Machine-learning estimates, not calculations

Within ML-estimated HSE06, the Fe_Zr-Hf_Zr complex in monoclinic ZrO2 is found to have a binding energy (positive if they attract) (Fe_Zr(-2) + Hf_Zr(0) → Fe_Zr–Hf_Zr(-2)) of 0.02 eV.